Surrogate-model predictions

We ran ML-HSE on a defect pair of a vanadium interstitial defect and a Mn interstitial defect in germanium and found that its association energy (> 0 is attractive) for EF = Ev + Eg/2 is 0.73 eV. We ran ML-predicted HSE on Al on O's site next to Sb on Al's site in alpha-Al2O3 (R-3c) and found that its association energy (> 0 is attractive) for neutral defects is 2.89 eV. We ran ML-predicted HSE on N on O's site next to interstitial Be in monoclinic HfO2 (P21/c) and found that its association energy (> 0 is attractive) for Fermi level at the host's own trapped hole's level is -1.65 eV. When a defect pair of the Zr vacancy and a La-on-Zr substitution in ordered Hf₀.₅Zr₀.₅O₂ (Pc) (ordered alloy) is calculated with estimated HSE, the association energy (> 0 is attractive) for La_Zr⁻ + V_Zr⁻ → (La_Zr–V_Zr)²⁻ is 0.56 eV. We ran ML-estimated HSE on a defect pair of a N-on-O substitution and a C-on-O substitution in β-gallium sesquioxide and found that its association energy (> 0 is attractive) for C_O³⁺ + N_O⁰ → (C_O–N_O)³⁺ is 3.25 eV. We ran ML-estimated HSE on interstitial Cr next to interstitial Li in zinc-blende GaAs (F-43m) and found that its association energy (> 0 is attractive) for n-type limit, EF = Ec is 0.26 eV. When a defect pair of a Mn interstitial defect and a P-on-Si substitution in 4H-carborundum (P6₃mc) is calculated with ML-predicted HSE, the association energy (> 0 is attractive) for P_Si⁺ + Mnᵢ⁺ → (P_Si–Mnᵢ)²⁺ is -0.26 eV. We ran surrogate HSE on Al on Zr's site next to Se on O's site in monoclinic ZrO2 (P21/c) and found that its association energy (> 0 is attractive) for Al_Zr⁻ + Se_O²⁺ → (Al_Zr–Se_O)⁺ is 1.97 eV. We ran ML-HSE on a defect pair of a Ta-on-Zn substitution and a Cl-on-Se substitution in zinc monoselenide and found that its association energy (> 0 is attractive) for Cl_Se⁺ + Ta_Zn⁺ → (Cl_Se–Ta_Zn)²⁺ is -0.28 eV. We ran ML-predicted HSE on Al on Zn's site next to interstitial C in zinc-blende ZnS (F-43m) and found that its association energy (> 0 is attractive) for Al_Zn⁺ + Cᵢ⁰ → (Al_Zn–Cᵢ)⁺ is 0.37 eV. When a defect pair of a Zr-on-Ge substitution and an Y-on-Ge substitution in hexagonal germanium(IV) oxide is calculated with surrogate HSE, the association energy (> 0 is attractive) for Y_Ge⁻ + Zr_Ge⁰ → (Y_Ge–Zr_Ge)⁻ is 0.07 eV. We ran surrogate HSE on a defect pair of a Si interstitial and a C interstitial defect in elemental silicon and found that its association energy (> 0 is attractive) for Cᵢ⁰ + Siᵢ⁰ → (Cᵢ–Siᵢ)⁰ is 3.27 eV. When interstitial Cu next to interstitial O in alpha-quartz SiO2 (P3221) is calculated with ML-HSE, the association energy (> 0 is attractive) for Cuᵢ⁺ + Oᵢ⁰ → (Cuᵢ–Oᵢ)⁺ is 1.15 eV. We ran surrogate HSE on a defect pair of a H interstitial defect and a Si-on-O substitution in indium gallium zinc oxide (P2/m) (ordered alloy) and found that its association energy (> 0 is attractive) for neutral defects is 1.51 eV. We ran estimated HSE on a defect pair of a Co interstitial defect and an Ag-on-Ga substitution in gallium mononitride and found that its association energy (> 0 is attractive) for EF = Ev + Eg/2 is 2.2 eV. When Fe on Al's site next to Ga on Al's site in wurtzite AlN (P63mc) is calculated with ML-predicted HSE, the association energy (> 0 is attractive) for p-type limit, EF = Ev is 0 eV. We ran ML-estimated HSE on a defect pair of a Si-on-Sr substitution and a Sc-on-Ti substitution in antiferrodistortive strontium titanium trioxide and found that its association energy (> 0 is attractive) for Sc_Ti⁻ + Si_Sr²⁺ → (Sc_Ti–Si_Sr)⁺ is 0.15 eV. We ran ML-estimated HSE on a defect pair of a H interstitial defect and a Fe interstitial defect in magnesium monoxide and found that its association energy (> 0 is attractive) for Feᵢ⁰ + Hᵢ⁻ → (Feᵢ–Hᵢ)⁻ is 0.44 eV. We ran ML-predicted HSE on a defect pair of an I-on-Ge substitution and a C-on-Si substitution in zincblende Si₀.₅Ge₀.₅ (F4̄3m) (ordered alloy) and found that its association energy (> 0 is attractive) for C_Si⁰ + I_Ge²⁺ → (C_Si–I_Ge)²⁺ is 0.65 eV. We ran ML-estimated HSE on a defect pair of an Y-on-In substitution and an Y-on-In substitution in indium monophosphide and found that its association energy (> 0 is attractive) for neutral defects is -0.07 eV. When a defect pair of a Zr-on-Al substitution and a Mo-on-La substitution in rhombohedral perovskite lanthanum aluminium oxide is calculated with ML-HSE, the association energy (> 0 is attractive) for Mo_La⁻ + Zr_Al⁺ → (Mo_La–Zr_Al)⁰ is 0.55 eV. When a defect pair of a K interstitial defect and a Li-on-B substitution in zincblende boron monoarsenide is calculated with ML-predicted HSE, the association energy (> 0 is attractive) for Li_B⁻ + Kᵢ⁺ → (Li_B–Kᵢ)⁰ is 1.06 eV. We ran surrogate HSE on a defect pair of the O vacancy and a Nb-on-Y substitution in cubic yttrium sesquioxide and found that its association energy (> 0 is attractive) for neutral defects is 0.49 eV. We ran ML-HSE on a defect pair of a Cr interstitial defect and a Ca-on-Zn substitution in zinc monoxide and found that its association energy (> 0 is attractive) for Ca_Zn⁰ + Crᵢ²⁺ → (Ca_Zn–Crᵢ)²⁺ is 0.17 eV. We ran ML-predicted HSE on Be on Sn's site next to a vacancy of Sn in rutile SnO2 (P42/mnm) and found that its association energy (> 0 is attractive) for Be_Sn⁻ + V_Sn⁰ → (Be_Sn–V_Sn)⁻ is 1.58 eV. When a defect pair of the As vacancy and a P-on-Al substitution in aluminium arsenide is calculated with ML-HSE, the association energy (> 0 is attractive) for P_Al⁺ + V_As⁺ → (P_Al–V_As)²⁺ is 0.82 eV. We ran surrogate HSE on a defect pair of a Re-on-B substitution and an As-on-B substitution in boron nitride (F4̄3m) and found that its association energy (> 0 is attractive) for p-type limit, EF = Ev is -2.44 eV.